ML estimates (not first-principles results).

crystal	space group	system	functional	remark	result
tetragonal CoSn2(100) contact to rhombohedral In6WO12(0001)	-	-	ML-r²SCAN+rVV10 with HSE06 band edges	this method failed a lab check	electron injection barrier 0.18 eV
MnCuTeF	C2	-	ML-HSE06 hybrid DFT	-	estimated bandgap energy 1.45 eV
triclinic C9H12CuN4O4	P-1, No. 2	-	ML-HSE06 hybrid DFT	-	estimated bandgap energy 3.83 eV
α-B6O(01-12) covered by orthorhombic Ag2BaSnSe4(001)	-	-	ML-r²SCAN+rVV10 with HSE06 band edges	-	valence band offset (Ag2BaSnSe4 relative to B6O) 1.45 eV
a-ZrO2/crystalline Ti3ZrC4 interface, with 7 O/nm² at the interface	-	-	ML-r2SCAN meta-GGA	a learned potential made the glass	unrelaxed work of separation 3.46 J m-2
triclinic calcium cadmium zinc sulfide CaCd2ZnS4	P1, No. 1	Ga_Zn defect, growth conditions giving the lowest defect formation energy	ML-r²SCAN+rVV10 with HSE06 band edges	further charges may be stable	formation energy with the Fermi level at midgap -0.42 eV
Ta2Te	P4/nmm	(101) surface	ML-r²SCAN+D4	-	workfunction 3.84 eV
CuH2Ti3(MoO4)6	P1	-	ML-r²SCAN+U	-	bulk modulus K 67 GPa